Output of a DFT surrogate (not first-principles results)

zinc indium selenide (ZnIn2Se4) (space group I-42m, No. 121) by ML-r2SCAN+rVV10 and r2SCAN => elastic stiffness C66 32.9 GPa
Ta4NiB (space group P4/nbm) by ML-DFT (r2SCAN) => elastic stiffness C66 131.8 GPa
Ba5Cu4PdPt5Sn3 (space group P2/m, No. 10) by ML-DFT (r2SCAN) => elastic stiffness C66 25.2 GPa
CoFe3Ga3Ru2Ta3 (space group P4/nmm, No. 129) by ML-DFT (r2SCAN) => elastic stiffness C66 94.5 GPa
intermetallic MgLa2Co4Ga2 (space group C2/m, No. 12) by ML-DFT (r2SCAN) => elastic stiffness C66 30.8 GPa
Cs4Rb4YInO7 (space group P21/c) by ML-r2SCAN+rVV10 => elastic stiffness C66 14.2 GPa
scandium chromium rhodium boride (Sc2CrRh5B2) (space group P4/mbm, No. 127) by ML-DFT (r2SCAN) => elastic stiffness C66 96.5 GPa
Al5As4P (space group I-4) by ML-DFT (r2SCAN) => elastic stiffness C66 53.8 GPa
AgC6OF5 (space group Pm) by ML-r2SCAN+rVV10 => elastic stiffness C66 5.2 GPa
Mn5O24P6W (space group P1, No. 1) by ML-r2SCAN+U => elastic stiffness C66 40.3 GPa
yttrium aluminum zinc germanide (Y8AlZn3Ge4) (space group P1, No. 1) by ML-DFT (r2SCAN) => elastic stiffness C66 58.4 GPa
scandium tin silicide (ScSn3Si2) (space group I4/mmm, No. 139) by ML-DFT (r2SCAN) => elastic stiffness C66 51.4 GPa
Ge2NbO6Tl (space group Pna2_1, No. 33) by ML-DFT (r2SCAN) => elastic stiffness C66 27.4 GPa
Au2DyGa4La5Pt (space group P4mm, No. 99) by ML-DFT (r2SCAN) => elastic stiffness C66 33.0 GPa
Ga2MgSbSr (space group I-4m2, No. 119) by ML-DFT (r2SCAN) => elastic stiffness C66 25.8 GPa
LaNi2As2Pd6Pt2 (space group P-4m2) by ML-DFT (r2SCAN) => elastic stiffness C66 49.2 GPa
sodium gallium chromium oxide (NaGaCr2O8) (space group P2/c, No. 13) by ML-r2SCAN+U => elastic stiffness C66 23.0 GPa
Pb2Cu(BO3)2 (space group P21/c) by ML-DFT (r2SCAN) => elastic stiffness C66 28.3 GPa
intermetallic Ti4WCo5 (space group P4/mmm, No. 123) by ML-DFT (r2SCAN) => elastic stiffness C66 94.8 GPa
intermetallic Zr4RhIr3 (space group P2_1/m, No. 11) by ML-DFT (r2SCAN) => elastic stiffness C66 77.7 GPa
intermetallic VMo2 (space group Cmcm, No. 63) by ML-DFT (r2SCAN) => elastic stiffness C66 81.7 GPa
Ca3GeO11Ta2 (space group P2_1, No. 4) by ML-DFT (r2SCAN) => elastic stiffness C66 59.3 GPa
AsN (space group C2/m, No. 12) by ML-r2SCAN+rVV10 => elastic stiffness C66 24.2 GPa
O6RbSeV (space group P2_12_12_1, No. 19) by ML-DFT (r2SCAN) => elastic stiffness C66 20.4 GPa
Ag4Au2Pd2Pt4Zr3 (space group P-4, No. 81) by ML-DFT (r2SCAN) => elastic stiffness C66 68.7 GPa
intermetallic CaHf2Ni4Ga2 (space group P1, No. 1) by ML-DFT (r2SCAN) => elastic stiffness C66 55.4 GPa
strontium palladium arsenide (SrPd5As3) (space group Cmcm, No. 63) by ML-DFT (r2SCAN) => elastic stiffness C66 33.2 GPa
CsBH21C4N31 (space group I4/m, No. 87) by ML-r2SCAN+rVV10 => elastic stiffness C66 8.2 GPa
C12H11KClN3O (space group P-1) by ML-r2SCAN+rVV10 => elastic stiffness C66 5.4 GPa
Cl8Hg2O (space group P-1, No. 2) by ML-r2SCAN+U+rVV10 => elastic stiffness C66 5.5 GPa
C4H6Cl4Cu4O4 (space group P2_1/c, No. 14) by ML-r2SCAN+rVV10 => elastic stiffness C66 10.6 GPa
C13H11CoCuO6 (space group P-1, No. 2) by ML-r2SCAN+rVV10 => elastic stiffness C66 12.0 GPa